Surrogate-model predictions

When Ag3Sn(021) covered by TiC(100) is calculated with ML-r2SCAN+rVV10, the work of interfacial separation is 1.59 J/m^2.

When Pm-3m HfRu(111) on Fd-3m YRh2(111) is calculated with ML-r2SCAN+rVV10, the work of interfacial separation is 3.61 J/m^2.